Formula & Space group & Theory & Remark & Result \\
\hline
La$_{18}$Ni$_{12}$O$_{41}$ & Cm & ML-r²SCAN & without LO-TO splitting & maximum zone-center phonon frequency (no LO-TO splitting) 646 cm^-1 \\
amorphous 52.1SiO$_{2}$-18.3Y$_{2}$O$_{3}$-29.6TiO$_{2}$ (mol%) & - & ML-r2SCAN with HSE06's shift & a learned potential made the glass; this method failed a lab check & predicted Tauc optical gap 4.52 eV \\
amorphous 45MgO-42SiO$_{2}$-13SrO (mol%) & - & ML-r²SCAN & a learned potential made the glass & per-atom formation energy -3.01 eV atom⁻¹ \\
BaAuGa2 & Cmcm & ML-r²SCAN & - & Drude plasma frequency 4.07 eV \\
Cd$_{0.3125}$Zn$_{0.6875}$Se/Zn$_{0.5625}$Mg$_{0.4375}$S$_{0.1875}$Se$_{0.8125}$, strained to Zn$_{0.75}$Cd$_{0.25}$Se (001) & - & ML-HSE06 with spin–orbit coupling & this method failed a lab check & valence band step from Zn$_{0.5625}$Mg$_{0.4375}$S$_{0.1875}$Se$_{0.8125}$ to Zn$_{0.6875}$Cd$_{0.3125}$Se 0.46 eV \\
amorphous 74.2SiO$_{2}$-18.9B$_{2}$O$_{3}$-6.9P$_{2}$O$_{5}$ (mol%) & - & ML-r2SCAN+rVV10 & a learned potential made the glass & energy of formation ΔE$_{f}$ -2.76 eV atom⁻¹ \\
a-ZrO$_{2}$/crystalline Al$_{3}$TcC$_{4}$ interface & - & ML-r²SCAN & a learned potential made the glass & unrelaxed W$_{sep}$ 2.97 J m⁻² \\
amorphous Zn45Y28Sb27 oxide & - & ML-r2SCAN+rVV10 & a learned potential made the glass & Young's modulus (Y) 101 GPa \\